Neural-network predictions for known or invented materials:

According to ML-HSE06+D3, a neutral Te vacancy in LaAlTe3 (space group Pnma) (Te-rich) has a defect formation enthalpy ΔHf of 2.32 eV.
According to ML-r²SCAN, substitutional cobalt on the hafnium site in HfO2 (space group P21/c) (remark: further charges may be stable) has a trap level Et − Ev (+/0) of 0.75 eV.
At the ML-HSE level, the Cd3Ga2Ge4O14 (100) surface (space group C2) (from the bulk band edges) shows a valence band maximum below the vacuum level of 8.48 eV.
According to ML-r²SCAN, amorphous 77.3SiO2·19.6Y2O3·3.1La2O3 (remark: a learned potential made the glass) has a predicted electronic band gap taking tail states into account of 4.64 eV.